A fitted model's guesses for real and hypothetical materials (not calculations)

ML-r2SCAN+rVV10 run on I41/amd Mo2N(101) on I-42d CuInS2(110) (remark: this method failed a lab check) finished: interfacial work of separation = 3.02 J m-2
ML-r2SCAN+rVV10 run on CuGaS2(110) with a CuRhO2(01-12) overlayer (remark: this method failed a lab check) finished: interfacial work of separation = 1.12 J m-2
ML-r2SCAN+rVV10 run on RuAl(110) with a Hf5Te4(110) overlayer (remark: this method failed a lab check) finished: interfacial work of separation = 2.29 J m-2
ML-r2SCAN+rVV10 run on NiB(010) with a ZrTe5(010) overlayer (remark: this method failed a lab check) finished: interfacial work of separation = 0.67 J m-2
ML-r2SCAN+rVV10 run on Fm-3m SnTe(110) on P-42m AgIn5Se8(001) (remark: this method failed a lab check) finished: interfacial work of separation = 0.41 J m-2
ML-r2SCAN+rVV10 run on BaZrO3(100) with an YB2(11-20) overlayer (remark: this method failed a lab check) finished: interfacial work of separation = 2.10 J m-2
ML-r2SCAN+rVV10 run on Cu3TaSe4(110) with a BeP2(11-1) overlayer (remark: this method failed a lab check) finished: interfacial work of separation = 0.86 J m-2
ML-r2SCAN+rVV10 run on Co2B(101) with a CuAl2(211) overlayer (remark: this method failed a lab check) finished: interfacial work of separation = 4.07 J m-2
ML-r2SCAN+rVV10 run on AlSb(111)A with a Sn(101) overlayer, fit 3 (remark: this method failed a lab check) finished: interfacial work of separation = 1.01 J m-2
ML-r2SCAN+rVV10 run on MoB(001) with a TiGe2(010) overlayer (remark: this method failed a lab check) finished: interfacial work of separation = 2.84 J m-2
ML-r2SCAN+rVV10 run on PdTe2(0001) with a MoSi2(101) overlayer (remark: this method failed a lab check) finished: interfacial work of separation = 1.45 J m-2
ML-r2SCAN+rVV10 run on Pm-3n Mo3Si(110) on R-3m RbTmO2(10-14) (remark: this method failed a lab check) finished: interfacial work of separation = 1.52 J m-2